Wherever a method is named below, the value is a machine-learned estimate of what it would give, not a calculation or measurement. Some random noise has been added.

Here the binding energy (separated minus paired, all defects neutral) for the nearest-neighbour pair of interstitial Zn and the Al interstitial in AlN (P63mc) is given by estimated HSE06 as 0.1 eV.
With the estimated HSE06 functional, the neutral-pair binding energy (positive when the pair is more stable than its separate neutral parts) for the nearest-neighbour pair of Bi at a site normally held by As and one Fe atom in an interstitial position in zinc-blende BAs works out to 0.1 eV.
Property: defect-pair binding energy (all species neutral, positive for attraction); system: an extra H atom on the monolayer as a nearest neighbour of an extra Cu atom on the monolayer in monolayer WSe2; estimated HSE06 value: 1.58 eV.
For the nearest-neighbour pair of one As atom in place of a host In atom and the S-on-O substitution in bixbyite In2O3, the pair binding energy (neutral charge states, negative if unbound) expected from estimated HSE06 is 0.00 eV.
In the estimated HSE06 description of a pair of adjacent defects in monolayer WS2 comprising the N_S substitutional defect and one Hf atom in place of a host W atom (remark: all defects neutral), the pairwise binding energy is 0.77 eV.
With the estimated HSE06 functional, the complex binding energy (sum of the two neutral formation energies minus that of the neutral pair) for a complex of As at a site normally held by O and C at an interstitial site at nearest-neighbour separation in α-Al2O3 works out to 2.4 eV.
Estimated HSE06 puts the pairwise binding energy for an empty In lattice site directly beside the Li-on-In substitution in bixbyite In2O3 (remark: all defects neutral) at 1.1 eV.
Within the estimated HSE06 approximation, the pairing energy (isolated neutral defects minus neutral pair, positive if bound) for the first-neighbour pair formed by Bi on the Cd sublattice and Cu at a site normally held by Cd in zinc-blende CdTe takes the value about 1.4 eV.
Estimated HSE06 puts the neutral-pair binding energy (positive when the pair is more stable than its separate neutral parts) for ZrSiO4 containing one Zn atom in an interstitial position and substitutional Sr on the Zr site as nearest neighbours at about 6.3 eV.
For reference, the estimated HSE06 defect-pair binding energy for a complex of Sb occupying one O site and Se on the O sublattice at nearest-neighbour separation in rutile GeO2 (remark: all defects neutral) is about -0.1 eV.
For a complex of one Sr atom in place of a host Ga atom and the Au_Ga substitutional defect at nearest-neighbour separation in In0.5Ga0.5As, with In and Ga in alternate (001) planes (the real alloy is mostly random) (remark: all defects neutral), the pairwise binding energy at the estimated HSE06 level of theory is 0.25 eV.
We consider the 1NN complex of Sr occupying one Mo site with Mg occupying one Mo site in bulk 2H-MoS2, for which the estimated HSE06 pair dissociation energy (energy needed to split the neutral pair into isolated neutral defects) is about 0.6 eV.
Applied to Re occupying one Al site in the first coordination shell of the Ni-on-Al substitution in zinc-blende AlAs (remark: all defects neutral), estimated HSE06 gives the defect-pair binding energy as about 1.0 eV.
Estimated HSE06 puts the defect-pair binding energy for Sn on the Zn sublattice next to In on the Zn sublattice in zinc-blende ZnSe (remark: all defects neutral) at 0.8 eV.
Our estimated HSE06 estimate of the defect-defect binding energy for the Nb_C substitutional defect immediately neighbouring the Ag_C substitutional defect in C (Fd-3m) (remark: all defects neutral) is 2.90 eV.
The pair stabilization energy (energy saved by combining two neutral defects into a neutral complex) obtained with estimated HSE06 for one Fe atom in an interstitial position next to one N atom in place of a host O atom in tetragonal SrTiO3 is about 2.7 eV.
The estimated HSE06 number for the defect-pair binding energy of an adsorbed O atom next to the Si-on-S substitution in monolayer WS2 (remark: all defects neutral) is 2.5 eV.
Based on estimated HSE06, the defect-pair binding energy (all species neutral, positive for attraction) for S occupying one Se site in the first coordination shell of an extra Mn atom between lattice sites in ZnSe is estimated at 0.5 eV.
